Neural-network predictions for real and hypothetical materials:

When cesium tetraperoxotungstate (P2₁/c) is calculated with ML-G0W0 with spin-orbit coupling, the estimated band gap is 5.64 eV.
We ran ML-r²SCAN+rVV10 with HSE06 band edges on the Pd(111)–zinc blende-structured SiC(110) interface and found that its electron barrier is 0.89 eV.